Estimates for ideal, clean interfaces

Formula  Functional  Remark  Work of separation [J/m²]
Pm-3m MgPd(100) on R-3m CaCN2(01-12)  ML-r²SCAN+rVV10  this method failed a lab check: work of separation  0.82
Fm-3m Co(110) on Fm-3m HgPo(100)  ML-r²SCAN+rVV10  -  2.63
P6322 Ni3N(10-11) on P21212 As2SO6(001)  ML-r²SCAN+rVV10  this method failed a lab check: work of separation  1.31
P63mc CdS(0001)A on R-3m RbLuSe2(0001)  ML-r²SCAN+rVV10  -  0.34
P63/mmc Cd(10-10) on P6/mmm FeSn(10-10)  ML-r²SCAN+rVV10  -  1.5
Pnma SrRuO3(100) on R-3 CaPdF6(01-12)  ML-r²SCAN+rVV10  this method failed a lab check: work of separation  2.97
Pd(111) on YOF(0001) (rhombohedral oxyfluoride structure)  ML-r²SCAN+rVV10  this method failed a lab check: a work of adhesion's change between two substrates  0.62
I-42d AgGaSe2(101) on Fm-3m SrS(100)  ML-r²SCAN+rVV10  -  0.46
Pnma PdGe(011) on Pm-3m TlBr(100)  ML-r²SCAN+rVV10  this method failed a lab check: work of separation  0.49
Immm Rb2PtS2(001) on I4/mmm BaO2(001)  ML-r²SCAN+rVV10  -  0.38
Fm-3m ScS(100) on P-3m1 Ag2F(10-10)  ML-r²SCAN+rVV10  -  1.95
R-3 Mo3Te4(10-11) on Pmmn Cu3Ge(001)  ML-r²SCAN+rVV10  -  1.07